ZrSO3 [P21/m]; ML-r2SCAN; vibrational free energy (600 K): -30 meV/atom
Ba2Sr2Sc3GaSe10 [P21]; ML-r2SCAN+rVV10; vibrational free energy (600 K): -190 meV/atom
La$_2$NiHfO$_6$ [P2$_1$/c]; ML-r2SCAN+U; vibrational free energy (600 K): -77 meV/atom
SiGe$_2$O$_4$ [P4$_2$/mbc]; ML-r2SCAN; vibrational free energy (600 K): -26 meV/atom
La$_{11}$Y [Pmm2]; ML-r2SCAN; vibrational free energy (600 K): -282 meV/atom
RuS$_2$ [Pa-3]; ML-r2SCAN; vibrational free energy (600 K): -54 meV/atom
MgSi$_2$As$_3$ [I-42d]; ML-r2SCAN; vibrational free energy (600 K): -120 meV/atom
SrBa(SeO$_4$)$_2$ [R-3]; ML-r2SCAN+U; vibrational free energy (600 K): -77 meV/atom
Li$_3$CoO$_3$ [P-1]; ML-r2SCAN+U; vibrational free energy (600 K): -18 meV/atom
KTlTiO$_3$ [P2$_1$/m]; ML-r2SCAN; vibrational free energy (600 K): -116 meV/atom
BaNi$_2$As$_2$ [I4/mmm]; ML-r2SCAN; vibrational free energy (600 K): -189 meV/atom
Sm$_2$MgZn$_8$SnO$_{14}$ [R3]; ML-r2SCAN; vibrational free energy (600 K): -69 meV/atom
Eu$_7$Cl$_2$F$_{12}$ [P-6]; ML-r2SCAN; vibrational free energy (600 K): -141 meV/atom
Ca$_2$AlNbO$_6$ [I4/m]; ML-r2SCAN; vibrational free energy (600 K): -36 meV/atom
BiSeBr [Pnma]; ML-r2SCAN+rVV10; vibrational free energy (600 K): -241 meV/atom
La$_4$Y$_5$Mg$_3$Ni$_{12}$ [Pm]; ML-r2SCAN; vibrational free energy (600 K): -186 meV/atom